We used a machine-learned model to estimate what the named method would give for every value below; these are not calculations or measurements. Some random noise has been added.

When a pair made of a vanadium-for-Si substitution and a Pt interstitial in β-silicon nitride (P6₃/m) is treated with surrogate DFT-HSE06, the pair binding energy (energy cost of separating the pair) for neutral pair from neutral constituents is 1.9 eV.
For the E_bind (positive if bound) for neutral pair from neutral constituents for the complex formed by Zr at a substitutional site and Zr at a substitutional site in silicon, the surrogate DFT-HSE06 value is 2.19 eV.
Turning to the Mn–Mo complex (Mn_{i}–Mo_{i}) in cubic zinc selenide, the surrogate DFT-HSE06 binding energy (positive if they attract) (between neutral defects) amounts to 2.5 eV.
For an interface holding 1/3 ML of S between Sn(100) and ζ-Fe2N-structured W2C(111) (remark: this method has passed no lab check, and failed one on pairs that react), the separation energy per unit area (after relaxation, impurity kept on the side that minimizes the energy) at the surrogate r²SCAN+rVV10 level of theory is about 1.2 J/m^2.
Property: segregation energy (negative when the best interface site is more stable than a site inside the semiconductor); system: interstitial W where ScNiGa2 (relaxed from COD 1522446) meets Si(100) (remark: an idealized interface); surrogate DFT-r2SCAN value: -1.8 eV.
Note on the N4V cluster in diamond cubic Si (Fd-3m) after capturing an interstitial Ti atom: trapping energy (energy released when the neutral cluster binds one more neutral interstitial) with surrogate DFT-HSE06 is about 0.8 eV.
Surrogate DFT-r2SCAN predicts the dopant segregation energy (positive if the dopant prefers the semiconductor interior to every interface site) for C on the Si sublattice at the a-SiO1.22N0.52/Si(100) interface (remark: an idealized interface; a learned potential made the glass) to be -0.81 eV.
The short answer is that the surrogate DFT-HSE06 complex binding energy (neutral pair from neutral constituents, isolated defects minus complex) for Al_Si-Ba_Ge in zinc blende Si0.5Ge0.5 (F-43m, an ordered alloy) is 1.0 eV.
Next is As at a site normally held by Si placed at the Mo (bcc)-on-Si(110) interface (remark: an idealized interface), where surrogate DFT-r2SCAN puts the best-site segregation energy at -0.62 eV.
Result for a pair of adjacent defects in 1L-WSe2 comprising a single Ru atom replacing W and one Ag atom adsorbed on the sheet (remark: all defects neutral), surrogate DFT-HSE06 level, defect-defect binding energy: about 1.2 eV.
Surrogate DFT-r2SCAN | a substitutional Be atom where LaSi (FeB type) meets SiGe(100) (remark: an idealized interface) | bulk-to-interface transfer energy (dopant energy at the best interface site minus that in the semiconductor) | about -0.93 eV
Question: For a N dopant on a Ge site complexed with a N dopant on a Ge site in zinc blende Si₀.₅Ge₀.₅ (F4̄3m, cubic, an ordered alloy), what is the binding energy (neutral defects, positive means attraction) in surrogate DFT-HSE06? Answer: about 1.4 eV.
The table lists the surrogate DFT-HSE06 binding energy (positive if they attract) (between neutral defects) for the sulfur–tellurium complex (S$_{i}$–Te$_{O}$) in tetragonal STO as about 0.9 eV.
Surrogate DFT-HSE06 puts the E_b (isolated defects minus complex) for neutral defects for the Fe_{Si}-Pt_{i} complex in diamond cubic Si at about 2.2 eV.
Surrogate DFT-r2SCAN | W at an interstitial site sitting between the PtAl2 film and the Ge(100) surface (remark: an idealized interface) | interfacial segregation energy | -3.58 eV
The work of separation (relaxed separated slabs minus the joined interface, per unit area, with the impurity on its preferred side) that surrogate DFT-r2SCAN assigns to the Al(111)-on-C49-structured HfSi2(101) interface carrying 2.7 atoms/nm² of H (remark: not checked against measurements) is 1.6 J/m^2.
